ML estimates for real and hypothetical materials (not simulated directly)

Task: estimate the ML-r2SCAN and r2SCAN+rVV10 result for trigonal Ca2MgS9Sn3 (No. 157).
Answer: static k value 12.6